Machine-learning estimates, not calculations

wurtzite GaN, interstitial C atom immediately neighbouring an interstitial F atom by estimated HSE06 -> binding energy (positive if they attract) (C_i(+1) + F_i(-1) → C_i–F_i(0)) 1.53 eV
monoclinic HfO2, Fe occupying one Hf site directly beside a vacancy left by a missing Hf atom by ML-estimated HSE06 -> binding energy when E_F lies at mid-gap -0.57 eV
zinc-blende CdTe, complex of Sc substituting for Cd and the P-on-Te substitution at nearest-neighbour separation by ML-HSE06 -> association energy for P_Te(-1) + Sc_Cd(+1) → P_Te–Sc_Cd(0) 0.5 eV
zircon, ZrSiO4, Mo substituting for Si next to P replacing a Zr atom by estimated HSE06 -> binding energy (positive if they attract) (Fermi level at the valence band's top) -0.17 eV
4H-SiC, Al at a Si site next to Ca replacing a Si atom by ML-estimated HSE06 -> binding energy associated with Al_Si(-1) + Ca_Si(0) → Al_Si–Ca_Si(-1) 0.17 eV
zinc-blende GaP (F-43m), complex of Ga in place of one P atom and a Sn_Ga substitution by ML-HSE06 -> complex binding energy with E_F at the valence band's top 0.04 eV
wurtzite AlN (P63mc), extra, interstitial N atom beside C substituting for N by ML-predicted HSE06 -> binding energy, neutral complex from neutral partners 2.75 eV
hafnon, HfSiO4, nearest-neighbour pair of the Ti_Hf substitutional defect and Zn on the Hf sublattice by ML-HSE06 -> binding energy of the -4 complex -1.11 eV
rutile TiO2 (P42/mnm), F interstitial adjacent to O occupying one Ti site by estimated HSE06 -> association energy for O_Ti(+2) + F_i(0) → O_Ti–F_i(+2) 0.78 eV
alpha-Al2O3 (R-3c), 1NN complex of C substituting for O with substitutional Nb on the Al site by ML-estimated HSE06 -> complex binding energy for total charge +8 -3.27 eV
rutile SnO2, B_Sn-B_Sn complex by surrogate HSE06 -> binding energy (positive if they attract) (B_Sn(+1) + B_Sn(+1) → B_Sn–B_Sn(+2)) 1.74 eV
monoclinic ZrO2, substitutional Hf on the Zr sublattice paired with Sn replacing a Zr atom by estimated HSE06 -> binding energy of the neutral pair 0 eV